Estimates, from a fitted model

compound | ML-estimated c-axis lattice constant [nm]
Sr3Yb2O5H2 (I4/mmm): 1.48
hexagonal Nb0.21Ta0.79Se2 (No. 194): 1.91
tetragonal SrRu0.35Mn0.65O3 (No. 140): 1.20
tetragonal La2Si0.9Ga0.5O3.5N5.1 (No. 113): 0.60
rhombohedral PtCuO2 (No. 166): 1.48
tetragonal MgRb2H4 (No. 139): 1.41
tetragonal LaPr2Rh2 (No. 127): 0.66
tetragonal InCo8 (No. 139): 0.421
hexagonal CaHgP (No. 194): 0.81
rhombohedral K2LiIn3F12 (No. 166): 1.50
tetragonal Sr3CoON2 (No. 123): 1.08
hexagonal SbSiNOCl4 (No. 176): 0.84
trigonal Sr4Mn2CdO9 (No. 150): 1.20
tetragonal HfGe0.92Pd0.9Rh0.1 (No. 129): 0.51
trigonal K4SnSb6 (No. 147): 0.95
tetragonal PAg5SO4 (No. 129): 0.70
Ba2AsCl (R-3m): 2.50
trigonal NaFeMo3O8 (No. 156): 0.89
rhombohedral ScGa3B4S12 (No. 155): 1.06
Hf2Si3S3 (R3): 1.07